orthorhombic Dy$_{2}$NCl$_{3}$ in Pbcn; ML-r2SCAN+rVV10 and r2SCAN; average ħω_LO: 38.2 meV
orthorhombic NaTaO$_{3}$ in Pnma; ML-r2SCAN; average ħω_LO: 80.2 meV
tetragonal NaTlO$_{2}$ in I4$_{1}$/amd; ML-r2SCAN; average ħω_LO: 47.8 meV
orthorhombic Nb$_{7}$Ag$_{8}$SbO$_{24}$ in Cmcm; ML-r2SCAN; average ħω_LO: 61.4 meV
NaBi2SbO6 in Pbca; ML-r2SCAN; average ħω_LO: 49.3 meV
rhombohedral Sc$_{2}$S$_{3}$ in R$\bar{3}$; ML-r2SCAN+rVV10 and r2SCAN; average ħω_LO: 48.3 meV
orthorhombic AlGaP$_{3}$ in Pnma; ML-r2SCAN; average ħω_LO: 36.9 meV
orthorhombic Ca$_{2}$PrSbO$_{6}$ in Cmme; ML-r2SCAN; average ħω_LO: 57.1 meV
trigonal LaCuO$_{2}$ in P3m1; ML-r2SCAN; average ħω_LO: 47.0 meV
Ti2ZnSi3O11 in R-3c; ML-r2SCAN; average ħω_LO: 82.9 meV
VZnCsSe4 in P-1, #2; ML-r2SCAN; average ħω_LO: 12.4 meV
FeInO3 in R-3; ML-r2SCAN; average ħω_LO: 70.2 meV
Ac2CdPtO6 in P21/c; ML-r2SCAN; average ħω_LO: 44.4 meV
tetragonal Zr$_{2}$Rh$_{2}$InSb in I$\bar{4}$2d; ML-r2SCAN; average ħω_LO: 27.6 meV
triclinic Ti$_{4}$SiGe$_{3}$O$_{16}$ in P1; ML-r2SCAN; average ħω_LO: 83.7 meV
Bi2Cu2O5 in Ibam; ML-r2SCAN; average ħω_LO: 42.7 meV
CaSiN2 in P21/c; ML-r2SCAN; average ħω_LO: 61.4 meV
RbLaSiO4 in P212121; ML-r2SCAN; average ħω_LO: 50.4 meV
tetragonal Cs$_{3}$Y$_{2}$Br$_{9}$ in P4$_{2}$/mmc; ML-r2SCAN+rVV10 and r2SCAN; average ħω_LO: 15.0 meV
triclinic Zn$_{3}$As$_{4}$Pd$_{3}$W$_{3}$O$_{28}$ in P$\bar{1}$; ML-r2SCAN; average ħω_LO: 57.8 meV
cubic Ag$_{4}$(SeO$_{4}$)Te in P2$_{1}$3; ML-r2SCAN; average ħω_LO: 23.4 meV
La2S3 in P21/m; ML-r2SCAN+rVV10 and r2SCAN; average ħω_LO: 34.8 meV
tetragonal SrSc$_{2}$O$_{4}$ in I4$_{1}$22; ML-r2SCAN; average ħω_LO: 69.4 meV
orthorhombic Ba$_{5}$Y$_{2}$Te$_{4}$IrO$_{7}$ in Fmmm; ML-r2SCAN+rVV10 and r2SCAN; average ħω_LO: 28.9 meV
cubic Y$_{3}$GaO$_{6}$ in Ia$\bar{3}$; ML-r2SCAN; average ħω_LO: 69.0 meV
monoclinic ZnBi$_{2}$S$_{4}$ in C2/m; ML-r2SCAN+rVV10 and r2SCAN; average ħω_LO: 26.1 meV
orthorhombic GaSnGe$_{4}$Te$_{5}$Se in Pna2$_{1}$; ML-r2SCAN+rVV10 and r2SCAN; average ħω_LO: 17.0 meV
tetragonal NaLiAlGaTe$_{4}$ in P4/nmm; ML-r2SCAN; average ħω_LO: 22.8 meV
rhombohedral Na$_{3}$LuO$_{3}$ in R$\bar{3}$c; ML-r2SCAN; average ħω_LO: 57.0 meV
monoclinic Cr$_{2}$InCu$_{3}$Ru$_{6}$S$_{16}$O$_{8}$ in Cc; ML-r2SCAN; average ħω_LO: 40.7 meV
IrSb2C3O3F13 in P-1; ML-r2SCAN; average ħω_LO: 36.1 meV
rhombohedral Sr$_{2}$YSbO$_{6}$ in R3; ML-r2SCAN; average ħω_LO: 59.8 meV